Estimated by a model fitted to DFT

At the ML-estimated r²SCAN+rVV10 level, Ag(110) [Fm3̄m] grown on VN(100) [Fm3̄m] shows an ideal work of separation of 1.4 J/m2.
According to ML-estimated r²SCAN+rVV10, BaZrO₃(100) [Pm3̄m] grown on PbZrO₃(001) [Pbam] has an ideal work of separation of 2.63 J/m2.
According to ML-estimated r²SCAN+rVV10, YCu₅(101̄0) [P6/mmm] grown on VB(010) [Cmcm] has an ideal work of separation of 3.8 J/m2.
At the ML-estimated r²SCAN+rVV10 level, Ti₂AlC(0001) [P6₃/mmc] grown on La₂O₃(0001) [P3̄m1] (remark: this method failed a lab check: work of separation) shows an ideal work of separation of 2.25 J/m2.
According to ML-estimated r²SCAN+rVV10, PdAs₂(110) [Pa3̄] grown on ThSe₂(101) [Pnma] (remark: this method failed a lab check: work of separation) has an ideal work of separation of 0.72 J/m2.
According to ML-estimated r²SCAN+rVV10, R3m BaTiO3(11-20) on I41/amd Mg2NF(101) has an ideal work of separation of 1.09 J/m2.
At the ML-estimated r²SCAN+rVV10 level, Zr₅Te₆(101̄0) [P3̄m1] grown on Zn(0001) [P6₃/mmc] shows an ideal work of separation of 0.72 J/m2.
At the ML-estimated r²SCAN+rVV10 level, Pd₃Te₂(110) [Cmcm] grown on NaYS₂(0001) [R3̄m] (remark: this method failed a lab check: work of separation) shows an ideal work of separation of 0.6 J/m2.
At the ML-estimated r²SCAN+rVV10 level, NiAl(110) [Pm3̄m] grown on HfB₂(112̄0) [P6/mmm] shows an ideal work of separation of 3.63 J/m2.
According to ML-estimated r²SCAN+rVV10, Co₂FeSi(110) [Fm3̄m] grown on Sn(100) [I4₁/amd] has an ideal work of separation of 2.32 J/m2.
At the ML-estimated r²SCAN+rVV10 level, Fddd TiSi2(010) on Imm2 Cu2GeTe3(010) shows an ideal work of separation of 1.54 J/m2.
At the ML-estimated r²SCAN+rVV10 level, Bi(011̄2) [R3̄m] grown on LuVO₄(110) [I4₁/amd] (remark: this method failed a lab check: work of separation) shows an ideal work of separation of 0.28 J/m2.